Machine-learning estimates, not calculations

1. AlAs (110) (F-43m) on La2O3 (110) (Ia-3): ML-estimated r²SCAN+rVV10 work of separation 1.9 J/m²
2. V2AlC (0001) (P63/mmc) on NiSi (001) (Pnma): ML-estimated r²SCAN+rVV10 work of separation 4.4 J/m²
3. Ti5Si4 (001) (P41212) on LaSn3 (100) (Pm-3m): ML-estimated r²SCAN+rVV10 work of separation 2.6 J/m²
4. P42/mnm MnF2(100) on F-43m ThNiSn(110): ML-estimated r²SCAN+rVV10 work of separation 1.5 J/m²
5. NiAl (110) (Pm-3m) on NaCl (100) (Fm-3m): ML-estimated r²SCAN+rVV10 (remark: this method failed a lab check: work of separation) work of separation 0.3 J/m²
6. ScRh3 (100) (Pm-3m) on Cu2ZnGeTe4 (001) (I-4): ML-estimated r²SCAN+rVV10 (remark: this method failed a lab check: work of separation) work of separation 3 J/m²
7. CaAg (010) (Cmcm) on LaPd3 (111) (Pm-3m): ML-estimated r²SCAN+rVV10 work of separation 1.8 J/m²
8. Nb5Se4 (100) (I4/m) on ZnO2H2 (101) (P212121): ML-estimated r²SCAN+rVV10 (remark: this method failed a lab check: work of separation) work of separation 0.9 J/m²
9. SrSn2As2 (0001) (R-3m) on Sn (101) (I41/amd): ML-estimated r²SCAN+rVV10 work of separation 0.6 J/m²
10. TaTe4 (110) (P4/mcc) on Th3Sb4 (110) (I-43d): ML-estimated r²SCAN+rVV10 (remark: this method failed a lab check: work of separation) work of separation 0.9 J/m²
11. HfH2 (101) (I4/mmm) on Ti3Al (0001) (P63/mmc): ML-estimated r²SCAN+rVV10 work of separation 3.4 J/m²
12. Cu3Au (100) (Pm-3m) on ZrO2 (100) (P42/nmc): ML-estimated r²SCAN+rVV10 (remark: this method failed a lab check: work of separation) work of separation 1.4 J/m²
13. InF3 (10-14) (R-3c) on AgI (110) (F-43m): ML-estimated r²SCAN+rVV10 work of separation 0.5 J/m²
14. Bi4Se3 (0001) (R-3m) on NiSb2 (110) (Pnnm): ML-estimated r²SCAN+rVV10 work of separation 0.9 J/m²
15. Na2Te (110) (Fm-3m) on Pb2ZrTiO6 (100) (I4mm) [perovskite (110)]: ML-estimated r²SCAN+rVV10 work of separation 0.8 J/m²
16. B-ended aluminium diboride-structured YB2 (0001) with a Li (110) overlayer: ML-estimated r²SCAN+rVV10 (remark: this method has passed no lab check, and failed one on pairs that react) work of separation 4.1 J/m²
17. Pm-3m ZrRh3(110) on R-3m PtCoO2(0001): ML-estimated r²SCAN+rVV10 work of separation 5.3 J/m²
18. SrPd5 (0001) (P6/mmm) on Co2MnGe (111) (Fm-3m): ML-estimated r²SCAN+rVV10 work of separation 4 J/m²
19. RbAlF4 (001) (P4/mbm) on BaSnF6 (10-10) (R-3): ML-estimated r²SCAN+rVV10 work of separation 0.2 J/m²
20. Ni2Ge (100) (Pnma) on V3Ge (100) (Pm-3n): ML-estimated r²SCAN+rVV10 work of separation 3.7 J/m²
21. wolframite-structured MgWO4 (010) with a RuAl (110) overlayer: ML-estimated r²SCAN+rVV10 (remark: this method failed a lab check: a work of adhesion's change between two substrates) work of separation 0.9 J/m²
22. YZn (110) (Pm-3m) on NdPdBi (110) (F-43m): ML-estimated r²SCAN+rVV10 (remark: this method failed a lab check: work of separation) work of separation 2.1 J/m²
23. TiB2 (0001) (P6/mmm) on Al (111) (Fm-3m): ML-estimated r²SCAN+rVV10 work of separation 4.1 J/m²
24. MoP (10-10) (P-6m2) on TiRe (111) (Pm-3m): ML-estimated r²SCAN+rVV10 work of separation 4.5 J/m²
25. WC (10-10) (P-6m2) on PrB6 (111) (Pm-3m): ML-estimated r²SCAN+rVV10 work of separation 3 J/m²
26. PtSe2 (0001) (P-3m1) on MoO2 (10-1) (P21/c): ML-estimated r²SCAN+rVV10 work of separation 0.3 J/m²
27. Ru(0001) on Mo2N(101) (anti-anatase structure): ML-estimated r²SCAN+rVV10 (remark: this method has passed no lab check, and failed one on pairs that react) work of separation 4.3 J/m²
28. LiZn (111) (Fd-3m) on YZn (111) (Pm-3m): ML-estimated r²SCAN+rVV10 work of separation 1.8 J/m²
29. Pd(001) on ZnWO4(010) (wolframite structure): ML-estimated r²SCAN+rVV10 (remark: this method failed a lab check: a work of adhesion's change between two substrates) work of separation 1 J/m²
30. BaSnO3 (100) (Pm-3m) on LaAsTe (001) (Pnma): ML-estimated r²SCAN+rVV10 work of separation 1.8 J/m²
31. La2BiO2 (103) (I4/mmm) on Ru (0001) (P63/mmc): ML-estimated r²SCAN+rVV10 work of separation 2.1 J/m²
32. Al4C3 (0001) (R-3m) on Ag2SiS3 (10-1) (P21/c): ML-estimated r²SCAN+rVV10 work of separation 0.5 J/m²